Estimates for ideal, clean interfaces

an Ir (001)/Al-terminated 211 MAX-type V2AlC (0001) stack was studied in estimated r²SCAN+rVV10 (remark: this method has passed no lab check, and failed one on pairs that react), where its interface separation energy equals 5.46 J m-2. a film of hexagonal Ta3AlC2 (0001) on t-ZrO2 (101) was studied in estimated r²SCAN+rVV10 (remark: this method failed a lab check: work of separation), where its work of separation per unit area equals 2.15 J m-2. Within estimated r²SCAN+rVV10, a film of trigonal SrZn2P2 (0001) on trigonal SrMg2Sb2 (0001) is found to have a work of separation per unit area of 0.9 J m-2. Within estimated r²SCAN+rVV10, a film of antifluorite Be2C (111) on hexagonal GaN (10-10) is found to have a work of separation per unit area of 2.64 J m-2. a film of tetragonal SrTiN2 (001) on monoclinic ZnAs2 (100) was studied in estimated r²SCAN+rVV10, where its work of separation per unit area equals 0.63 J m-2. a film of orthorhombic Pt3Ge2 (100) on cubic CdF2 (111) was studied in estimated r²SCAN+rVV10 (remark: this method failed a lab check: work of separation), where its work of separation per unit area equals 0.69 J m-2. Within estimated r²SCAN+rVV10, a film of cubic YSb (100) on cubic HfRu (100) is found to have a work of separation per unit area of 2.72 J m-2. Within estimated r²SCAN+rVV10, a film of FeSi-type PdGa (111) on InSe (0001) [P63/mmc] (remark: this method failed a lab check: work of separation) is found to have a work of separation per unit area of 0.97 J m-2. Within estimated r²SCAN+rVV10, a film of tetragonal MgF2 (110) on rhombohedral RbLaO2 (0001) is found to have a work of separation per unit area of 0.25 J m-2. Within estimated r²SCAN+rVV10, a film of cubic TiC (100) on hexagonal NbN (10-12) is found to have a work of separation per unit area of 3.93 J m-2. Within estimated r²SCAN+rVV10, a Zn (0001)/olivine-type BeAl2O4 (101) stack (remark: this method failed a lab check: a work of adhesion's change between two substrates) is found to have an interface separation energy of 0.68 J m-2. Within estimated r²SCAN+rVV10, a film of B32 LiGa (110) on cubic SrN2O6 (110) (remark: this method failed a lab check: work of separation) is found to have a work of separation per unit area of 1 J m-2. Within estimated r²SCAN+rVV10, a film of CsCl-type HoRh (111) on cubic TlBr (110) (remark: this method failed a lab check: work of separation) is found to have a work of separation per unit area of 1.42 J m-2. Within estimated r²SCAN+rVV10, a TiN (001)/rock salt-type KBr (001) stack (remark: this method failed a lab check: a work of adhesion's change between two substrates) is found to have an interface separation energy of 0.34 J m-2. a film of trigonal ZrTe2 (0001) on orthorhombic K2PtS2 (011) was studied in estimated r²SCAN+rVV10 (remark: this method failed a lab check: work of separation), where its work of separation per unit area equals 0.38 J m-2. Within estimated r²SCAN+rVV10, a film of NaCl-type NaI (100) on orthorhombic Te2SO7 (010) is found to have a work of separation per unit area of 0.17 J m-2.